Neural-network predictions for real and hypothetical materials (not calculations).

Compound & Functional & Result \\
\hline
cubic Ca$_3$BiN(100) on rhombohedral molybdenum disulfide (0001) & ML-r2SCAN+rVV10 with HSE06 band edges & valence-band edge of Ca$_3$BiN above that of MoS$_2$ 1.41 eV \\
cubic SiGe(110) on tetragonal tin dioxide (100) & ML-r2SCAN+rVV10 with HSE06 band edges & valence-band edge of SiGe above that of SnO$_2$ 3.33 eV \\
t-ZrO$_2$(100) on tetragonal copper gallium diselenide (103) & ML-r2SCAN+rVV10 with HSE06 band edges & valence-band edge of ZrO$_2$ above that of CuGaSe$_2$ -3.39 eV \\
tetragonal AlInAs$_2$(100) [zincblende (110)] on CaFe2O4-type strontium yttrium oxide (100) & ML-r2SCAN+rVV10 with HSE06 band edges & valence-band edge of AlInAs$_2$ above that of SrY$_2$O$_4$ 1.85 eV \\